Estimates from a network trained on simulations for possibly hypothetical materials (not first-principles results):

Calculations on Cd2PAt [I-42d] with ML-r²SCAN shifted to the HSE06 gap+SOC yield an absorption coefficient at 589 nm from direct transitions of 6.8 per μm.
Calculations on RbAl9O14 (rubidium aluminum oxide) [P21/c] with ML-r²SCAN shifted to the HSE06 gap yield an absorption coefficient at 589 nm from direct transitions of 0.0 per μm.
With ML-r²SCAN+rVV10 shifted to the HSE06 gap, we obtain for LiB(OH)4 [P21/c] an absorption coefficient at 589 nm from direct transitions of 0.0 per μm.
Calculations on SrPd2Se4 (strontium palladium selenide) [P21/m] with ML-r²SCAN+rVV10 shifted to the HSE06 gap yield an absorption coefficient at 589 nm from direct transitions of 23.2 per μm.
With ML-r²SCAN shifted to the HSE06 gap, we obtain for Ba2NbN3 (barium niobium nitride) [Cmce] an absorption coefficient at 589 nm from direct transitions of 0.0 per μm.
Calculations on NaMg4Pt2H13 (sodium magnesium platinum hydride) [P63/mmc] with ML-r²SCAN shifted to the HSE06 gap yield an absorption coefficient at 589 nm from direct transitions of 0.0 per μm.
With ML-r²SCAN+rVV10 shifted to the HSE06 gap, we obtain for CuH10C8N3O6 [P21/c] an absorption coefficient at 589 nm from direct transitions of 0.0 per μm.
Calculations on C6H4Ga2O4 [Pbca] with ML-r²SCAN+rVV10 shifted to the HSE06 gap yield an absorption coefficient at 589 nm from direct transitions of 0.0 per μm.
With ML-r²SCAN+rVV10 shifted to the HSE06 gap, we obtain for MgCdSe2 (magnesium cadmium selenide) [P3m1] an absorption coefficient at 589 nm from direct transitions of 0.4 per μm.
Calculations on C4H6ClLiB2 [P21/m] with ML-r²SCAN+rVV10 shifted to the HSE06 gap yield an absorption coefficient at 589 nm from direct transitions of 0.0 per μm.
Calculations on Cs2InAlTe4 (cesium indium aluminum telluride) [I-4] with ML-r²SCAN+rVV10 shifted to the HSE06 gap yield an absorption coefficient at 589 nm from direct transitions of 0.0 per μm.
Calculations on AgGaSe2 (silver gallium selenide) [I-42d] with ML-r²SCAN shifted to the HSE06 gap yield an absorption coefficient at 589 nm from direct transitions of 4.7 per μm.
Calculations on BaLaTaO5 [P-1] with ML-r²SCAN shifted to the HSE06 gap yield an absorption coefficient at 589 nm from direct transitions of 0.0 per μm.
Calculations on NiCO3 [Pnma] with ML-r²SCAN+U shifted to the HSE06 gap yield an absorption coefficient at 589 nm from direct transitions of 0.0 per μm.
With ML-r²SCAN shifted to the HSE06 gap, we obtain for CdGa2Se4 (cadmium gallium selenide) [I-4] an absorption coefficient at 589 nm from direct transitions of 0.0 per μm.
With ML-r²SCAN+rVV10 shifted to the HSE06 gap, we obtain for C32H34 [P-1] an absorption coefficient at 589 nm from direct transitions of 0.0 per μm.
With ML-r²SCAN+rVV10 shifted to the HSE06 gap, we obtain for PbGa2SnO6 (lead gallium tin oxide) [C2/c] an absorption coefficient at 589 nm from direct transitions of 0.0 per μm.
With ML-r²SCAN+rVV10 shifted to the HSE06 gap, we obtain for C14H14YNO5 [P21] an absorption coefficient at 589 nm from direct transitions of 0.0 per μm.
With ML-r²SCAN shifted to the HSE06 gap+SOC, we obtain for Ba2AlIO6 [Fm-3m] an absorption coefficient at 589 nm from direct transitions of 0.2 per μm.
With ML-r²SCAN+U shifted to the HSE06 gap, we obtain for HgSc2F6 (mercury scandium fluoride) [P-31m] an absorption coefficient at 589 nm from direct transitions of 0.0 per μm.
Calculations on CsKSi2O5 [P21] with ML-r²SCAN shifted to the HSE06 gap yield an absorption coefficient at 589 nm from direct transitions of 0.0 per μm.
With ML-r²SCAN+rVV10 shifted to the HSE06 gap, we obtain for WMo3Se4O4 [P-6m2] an absorption coefficient at 589 nm from direct transitions of 7.1 per μm.
Calculations on NOF [Pmmn] with ML-r²SCAN+rVV10 shifted to the HSE06 gap yield an absorption coefficient at 589 nm from direct transitions of 0.0 per μm.
With ML-r²SCAN+rVV10 shifted to the HSE06 gap, we obtain for Si18H30Ag6N4O18S2 [P-1] an absorption coefficient at 589 nm from direct transitions of 0.0 per μm.